# Values estimated by a neural network for materials that may not exist

[ML-DFT-PBEsol] Nb8 Ta1 in I4/mmm: bulk modulus K = 187 GPa
[ML-r²SCAN+rVV10] Au5 O8 in C2/m: bulk modulus K = 84 GPa
[ML-DFT-PBEsol] Ca2 La1 Mo2 Nb3 Zn1 in Cm: bulk modulus K = 68 GPa
[ML-DFT (r2SCAN)] Be4Ga4S6O21 in C2/c: bulk modulus K = 65 GPa
[ML-DFT (r2SCAN)] Au6 Mg5 Pd1 in Immm: bulk modulus K = 103 GPa
[ML-DFT (r2SCAN)] Ca2 P3 Pa1 in C2/m: bulk modulus K = 72 GPa
[ML-DFT (r2SCAN)] Ba2 Cu21 Mg14 Ni8 in R3m: bulk modulus K = 79 GPa
[ML-r²SCAN+rVV10] Pa2 Ra1 S5 in I4/mcm: bulk modulus K = 74 GPa
[ML-DFT (r2SCAN)] Au1 Ir2 in P-3m1: bulk modulus K = 277 GPa
[ML-DFT (r2SCAN)] Ga1 O2 Pd1 in P63/mmc: bulk modulus K = 195 GPa
[ML-r²SCAN+rVV10] As4 H4 S6 in P-1: bulk modulus K = 11.6 GPa
[ML-r²SCAN+rVV10] La6P5S in C2/m: bulk modulus K = 79 GPa